Calculated results with some random noise added

crystal; space group; system; theory; result
wurtzite BeO; -; Li at a site normally held by Be immediately neighbouring a single O vacancy; approximate HSE06; binding energy of the 0 complex 0.66 eV
beta-Ga2O3; -; nearest-neighbor pair of substitutional In on the Ga sublattice and Be replacing a Ga atom; approximate HSE06; E_B (neutral) 0.08 eV
wurtzite GaN; P63mc; interstitial H next to interstitial H; approximate HSE06; neutral complex dissociation energy 2.61 eV
beta-Si3N4; -; C-on-Si substitution with the P-on-Si substitution as its nearest neighbour; approximate HSE06; reaction energy gain for C_Si(-1) + P_Si(+1) → C_Si–P_Si(0) 2.17 eV
wurtzite AlN; P63mc; Ga substituting for Al paired with a Ge atom occupying an Al site; approximate HSE06; fixed-charge binding energy (q = +1) 0.13 eV
monoclinic HfO2; -; nearest-neighbour pair of one Nb atom in place of a host Hf atom and Al substituting for Hf; approximate HSE06; stabilization energy of the pair in Al_Hf(-1) + Nb_Hf(0) → Al_Hf–Nb_Hf(-1) -0.21 eV
bulk hexagonal BN; -; B_N-C_N pair; approximate HSE06; binding energy (positive if they attract) (B_N(0) + C_N(0) → B_N–C_N(0)) 0.39 eV
α-quartz SiO2; -; nearest-neighbor pair of zirconium in place of one silicon atom and gallium replacing a silicon atom; approximate HSE06; pair binding energy at total charge -1 -0.01 eV
zinc-blende GaAs; -; N_As substitutional defect and As on the Ga sublattice side by side; approximate HSE06; binding energy when E_F lies at the valence band's top -0.19 eV
4H-silicon carbide; P63mc, #186; pair made of germanium at the silicon position and vanadium at the silicon position; approximate HSE06 hybrid DFT; association energy (energy released on pairing) for n-type limit, E_F = E_c -0.17 eV
Hf0.5Zr0.5O2 in hafnia's polar orthorhombic form, with Hf and Zr in alternate (001) planes; -; Y at a Zr site next to a vacant O site; approximate HSE06; stabilization energy of the pair in Y_Zr(-1) + v_O(+2) → Y_Zr–v_O(+1) 0.58 eV
cubic In2O3; -; Zn_In-Zr_In complex; approximate HSE06; binding energy (positive if they attract) (Zn_In(-1) + Zr_In(+1) → Zn_In–Zr_In(0)) 0.22 eV